Estimates, from a fitted model

For each compound: ML-estimated relative permittivity; ML-estimated total thermal conductivity [W m⁻¹ K⁻¹]
Br2O5 is 8.1 2.19
Pb0.91Sn0.09Te is 430 1.64
Ba2Mg0.89Zn0.11WO6 is 18.7 3.53
Cs4TiSe4 is 7.3 0.500
O0.98Ge0.02 is 4.35 2.30
Ba2OP2Sr2 [I4/mmm, tetragonal] is 32.1 0.97
Sc4Ni3B6W2O24 is 13.1 4.64
Tm0.096Sc0.978Y0.6945La0.2315O3 is 24.1 2.53
Si0.06Sn0.94O2 [P42/mnm] is 12.8 55
Be0.4Zn0.6O is 8.3 16.1
As3Ba5NbO15 is 12.5 1.59
S7Sr2Ta2 is 34.8 0.82
LiH0.46Cl0.54 is 10.4 3.77
Li1.8Ag0.2Si2O5 is 5.8 3.12
Br4Cs2H3N3O6Re3 [P21/c, monoclinic] is 5.7 1.09
BaZr0.66Sn0.34O3 is 30.1 4.56
TlCo3Te3IO15 is 11.0 1.87
MgLaTeO6 is 12.0 4.48
Cl6EuMn2 is 6.5 1.18
O6TaTiTm is 26.2 2.26
Bi2Ca4O24P6Ti is 13.4 2.10
Nd2O6PdRu is 18.9 3.12
O5Sr2Te is 14.4 1.87
SrHf0.7Ti0.3O3 [Pm-3m] is 61 4.68
CaGeO5Sn is 14.6 4.29
CoOsWS6 is 14.9 7.1
GaO3Sm is 19.6 6.1
Co0.7Ni0.3O is 13.1 9.9
Ba2EuNbS6 is 25.1 0.81
BeAlGeO4(OH) is 7.1 6.5
O9RuSi3Sr [P-6c2, hexagonal] is 7.2 2.84
Ca4Co(ReO6)2 is 19.9 2.21